Learned estimates of DFT results for real and hypothetical materials:

wurtzite-derived Zn2PN3, Zn_N center / ML-r2SCAN with HSE06 band edges (remark: further charges may be stable) / transition level ε(+/0) measured from the VBM 2.6 eV
Ac3La2Eu3N8 in Cm, La vacancy / ML-HSE06 hybrid DFT (remark: further charges may be stable) / transition level ε(+/0) measured from the VBM 0.6 eV
Al3Pd on amorphous Al2O3 / ML-r2SCAN meta-GGA (remark: a learned potential made the glass) / unrelaxed interfacial separation energy per unit area 1.6 J/m^2
amorphous Al72La28 oxynitride with 23% N / ML-r2SCAN+rVV10 (remark: a learned potential made the glass) / E-modulus 121 GPa